Values estimated by a neural network for possibly hypothetical materials (not simulated directly):

According to ML-r2SCAN+rVV10, PaHSBr in R3m has a bulk modulus of 35.6 GPa.
According to ML-r2SCAN+U, Sr3Co2O5F2 in Imm2, #44 has an effective mass of electrons of 5.6 m0.
At the ML-HSE06 on a learned potential's paths level, Sr diffusion via vacancies in SrAl2O(BO3)2 in R-3c, #167 (ion charge: 2, path: the easiest) shows a migration energy of 3.09 eV.
At the ML-DFT-r2SCAN level, ErCoB in Pmn21 shows a bulk modulus of 130 GPa.
At the ML-DFT-PBEsol level, the TaSc2(111) surface in Fddd, #70 shows an E_surf of 1.63 J/m².
At the ML-r2SCAN+rVV10 level, Li2PdO2(001) grown on WS2(0001) (remark: this method failed a lab check) shows a W_sep of 0.44 J/m².
According to ML-DFT-HSE06, O_Se in RuAsSe in P2_1/c, #14 (remark: further charges may be stable) has a (-/0) thermodynamic transition level above the valence band edge of 0.67 eV.
According to ML-r2SCAN+U, Ag4RbTl3Ni8Cr12O48 in R3, #146 has a shear modulus G of 32.9 GPa.